Surrogate-model predictions

[ML-predicted HSE06] 4H-SiC, Bi on Si's site next to Ru on C's site: binding energy (positive if they attract) (Bi_Si(-1) + Ru_C(-1) → Bi_Si–Ru_C(-2)) = 0.82 eV